These calculated values have been blurred a little, so none is exact

approximate HSE06 predicts that a vacancy left by a missing Ga atom and a single N vacancy side by side in wurtzite GaN (P63mc) has a CBM-referenced depth of ε(-1/-2) of 1.64 eV.
approximate HSE06 predicts that a single F atom replacing O immediately neighbouring a single Al atom replacing Si in low quartz (SiO2) has a +1/0 level below the conduction band minimum of 7.64 eV.
approximate HSE06 predicts that a nearest-neighbor pair of a F_i interstitial and Sr replacing a Hf atom in monoclinic HfO2 (remark: Sr_Hf–F_i(-1) can rearrange into a lower defect; the host may rearrange around Sr_Hf–F_i(-1); Sr_Hf–F_i can rearrange into a lower defect) has a -1/-3 transition level relative to the CBM (downward) of 3.3 eV.